# Values estimated by a neural network for real and hypothetical materials (not first-principles results)

samarium magnesium tin oxide (Sm2MgSnO6) (P2_1/c) | ML-r2SCAN shifted to the HSE06 gap | refractive index at 589 nm (along c): 1.98
Sr4Si3O10 (Fmm2) | ML-r2SCAN shifted to the HSE06 gap | refractive index at 589 nm (along c): 1.68
CuNa5O2Te (P4/mmm) | ML-r2SCAN shifted to the HSE06 gap | refractive index at 589 nm (along c): 1.93
Ga2SiF6 (R3m) | ML-r2SCAN shifted to the HSE06 gap | refractive index at 589 nm (along c): 1.66
Ru2Rb4OBr10 (I4/mmm) | ML-r2SCAN+rVV10 shifted to the HSE06 gap | refractive index at 589 nm (along c): 2.59
ScMgLiNa2Br8 (P2/c) | ML-r2SCAN shifted to the HSE06 gap with spin–orbit coupling | refractive index at 589 nm (along c): 1.87
strontium aluminum molybdenum oxide (Sr3Al2MoO9) (P-3m1) | ML-r2SCAN shifted to the HSE06 gap | refractive index at 589 nm (along c): 2.24
Li2NdV4O12 (I-4) | ML-r2SCAN shifted to the HSE06 gap | refractive index at 589 nm (along c): 2.12
Ba2GeO3 (Immm) | ML-r2SCAN shifted to the HSE06 gap | refractive index at 589 nm (along c): 2.26
GaSb3S6 (Cmc2_1) | ML-r2SCAN+rVV10 shifted to the HSE06 gap | refractive index at 589 nm (along c): 3.50
NdBaNaGe3O9 (P2_12_12_1) | ML-r2SCAN shifted to the HSE06 gap | refractive index at 589 nm (along c): 1.77
dipotassium sulfide (K2S) (Pnma) | ML-r2SCAN+rVV10 shifted to the HSE06 gap | refractive index at 589 nm (along c): 1.90
WRb2Cl2F4 (C2/m) | ML-r2SCAN+U shifted to the HSE06 gap | refractive index at 589 nm (along c): 1.68
germanium monoselenide (GeSe) (Fddd) | ML-r2SCAN shifted to the HSE06 gap | refractive index at 589 nm (along c): 5.18
Ni2Mg3Li5Rb5O10 (Cmc2_1) | ML-r2SCAN shifted to the HSE06 gap with spin–orbit coupling | refractive index at 589 nm (along c): 1.74
Sn3SiO5 (Pnma) | ML-r2SCAN shifted to the HSE06 gap with spin–orbit coupling | refractive index at 589 nm (along c): 2.43